an ML model of the study of adsorption in HSE06+D4 (starting from r2SCAN+rVV10's structures) predicts that the (110) In₃₂SiBi₃₀Te surface (No. 215) has a HSE06-D4 Ead of O of 0.26 eV. ML-r2SCAN gives the (100) surface of V5Rh4Pt (P4/mmm) a DFT-r2SCAN adsorption energy of atomic hydrogen of -0.91 eV. ML-RPBE gives the (101̄) surface plane of lanthanum orthoantimonate (LaSbO₄) (No. 14) a RPBE ΔE_ads(*H) of -0.16 eV. an ML model of the study of adsorption in HSE06+D4 (starting from r2SCAN's structures) predicts that the (100) RhMn₂Au₃Be₄ surface (No. 38) has a HSE06-D4 Ead of H of -0.47 eV. an ML model of the study of adsorption in HSE06+D4 (starting from r2SCAN+rVV10's structures) gives the (110) Ti₈Mn₉Ga₂Se₂₈ surface (No. 119) a HSE06-D4 Ead of H of 0.07 eV. ML-RPBE predicts that the (010) MoMnSn₂ surface (No. 31) has a RPBE ΔE_ads(*H) of -0.41 eV. an ML model of the study of adsorption in HSE06 (starting from r2SCAN+rVV10's structures) predicts that the (101̄) ordered ZnSe₀.₅S₀.₅ surface (No. 8) has a ΔE_O* (HSE06) of 2.42 eV. an ML model of the study of adsorption in HSE06+D4 (starting from r2SCAN's structures) gives the (11-26) surface of YScZn3 (R3m) a HSE06-D4 Ead of H of -1.02 eV. ML-RPBE predicts that the (11-20) surface of Fe4Sb3As3 (R-3c) has a RPBE ΔE_ads(*N) of 0.68 eV. ML-r2SCAN gives the (001) Cu₃Te surface (No. 139) a DFT-r2SCAN adsorption energy of atomic oxygen of 2.14 eV. an ML model of the study of adsorption in HSE06+D4 (starting from r2SCAN's structures) predicts that the (171) surface of Ca3MgAl (Cmcm) has a ΔE_ads(CO) at the HSE06-D4 level of -1.70 eV. an ML model of the study of adsorption in HSE06 (starting from r2SCAN's structures) predicts that the (010) Ca₂Rh₄Sn₃ surface (No. 64) has a CH₃ adsorption energy (HSE06) of 0.50 eV. an ML model of the study of adsorption in HSE06 (starting from r2SCAN's structures) predicts that the (101̄0) SrZnSiS₄ surface (No. 144) has a CO adsorption energy (HSE06) of -0.31 eV. an ML model of the study of adsorption in HSE06 (starting from r2SCAN+rVV10's structures) gives the (111) surface of CuV2O6 (P-1) a H₂O adsorption energy (HSE06) of -0.50 eV. ML-RPBE predicts that the (001) Cu₃VS₄ surface (No. 121) has a RPBE ΔE_ads(*H) of 0.47 eV. ML-r2SCAN gives the (116) FeNi₃Pt₄ surface (No. 139) a ΔE_OH* (r2SCAN) of -0.33 eV. ML-RPBE predicts that the (110) ZrSnGe surface (No. 11) has a *CO adsorption energy ΔE from RPBE of -1.00 eV. an ML model of the study of adsorption in HSE06+D4 (starting from r2SCAN's structures) predicts that the (20-1) surface of Ti3In2Co6SnGe9 (C2/m) has a HSE06-D4 Ead of O of -0.11 eV. ML-RPBE gives the (210) HfVAs surface (No. 62) a RPBE ΔE_ads(*H) of -1.03 eV. ML-r2SCAN predicts that the (203̄) Os₄ZnBe₃ surface (No. 4) has a DFT-r2SCAN adsorption energy of atomic hydrogen of -0.87 eV. an ML model of the study of adsorption in HSE06 (starting from r2SCAN's structures) gives the (110) FeNi₃B₂ surface (No. 42) a CO adsorption energy (HSE06) of -1.77 eV. ML-BEEF-vdW, on RPBE's structures gives the (111) PtSi₂ surface (No. 225) a H adsorption energy (BEEF-vdW) of -0.25 eV. ML-RPBE predicts that the (123̄2) Y₆USi₄Te₃ surface (No. 146) has a RPBE ΔE_ads(*N) of -1.14 eV. an ML model of the study of adsorption in HSE06 (starting from r2SCAN's structures) predicts that the (10-10) surface of Ba2In6Ge3 (P-62m) has a CO adsorption energy (HSE06) of -0.31 eV.